Approximate values from a learned model for real and hypothetical materials.

When hexagonal NbZn2Rh2Au6 (P6_422, no. 181) is calculated with ML-r2SCAN, the hyperbolic window width is 0.000 eV. We ran ML-r2SCAN on orthorhombic Mg3GeO4F2 (Pnma, no. 62) and found that its frequency of the uppermost LO branch as q → 0 is 839 cm^-1. When cubic LaCo3S4 (Pm-3n, no. 223) is calculated with ML-r2SCAN, the electronic DOS g(EF) is 0.251 per eV per atom. When Y3Pd12Pt (P4/mmm) is calculated with ML-r2SCAN, the electronic DOS g(EF) is 0.66 per eV per atom. When Ag–In–Si–Se glass (30 at.% Ag, 6 at.% In, 21 at.% Si and 43 at.% Se) is calculated with ML-r2SCAN+rVV10 (remark: a learned potential made the glass), the average bond length is 2.616 Å. When rhombohedral TiNb2N3 (R-3m, no. 166) is calculated with ML-r2SCAN, the elastic constant C44 is 181.5 GPa. When tetragonal ScPt3Zn2 (P4/mmm, no. 123) is calculated with ML-r2SCAN, the intensity reflection coefficient at 450 nm is 49.7 %. We ran ML-r2SCAN on tetragonal Hf4RhIr3 (I4/mmm, no. 139) and found that its interconnect figure of merit ρλ is 10.5 ×10⁻¹⁶ Ω m².